Surrogate-model predictions

LaRh₂(110) (Fd3̄m)/LuNiSb(110) (F4̄3m); ML-estimated r2SCAN+rVV10 (remark: this method failed a lab check: work of separation); work of separation 2.6 J/m²
TaIr₃(111) (Pm3̄m)/NbRh₃(100) (Pm3̄m); ML-estimated r2SCAN+rVV10; work of separation 5.47 J/m²
VN(100) (Fm3̄m)/ThSe₂(101) (Pnma); ML-estimated r2SCAN+rVV10 (remark: this method failed a lab check: work of separation); work of separation 0.51 J/m²
V₃Sn(100) (Pm3̄n)/SrS(100) (Fm3̄m); ML-estimated r2SCAN+rVV10 (remark: this method failed a lab check: work of separation); work of separation 0.97 J/m²